compound; symmetry; functional; result
La₅SbS₆; P1̄; ML-r2SCAN; elastic shear modulus 29 GPa
Ca3PdAg3; C2/m; ML-r2SCAN, quasi-harmonic to first order; direction-averaged linear expansion coefficient αL(300 K) computed with the r2SCAN functional 18 ×10⁻⁶ K⁻¹
RuSn₉Ni₂Cr₂Mn₄ (010) surface; Cmmm; ML-RPBE; ΔE_H (RPBE) -0.4 eV
W₃Ti₁₂Hf₅Y₆Ca; P4mm; ML-r2SCAN; plasma frequency 2.1 eV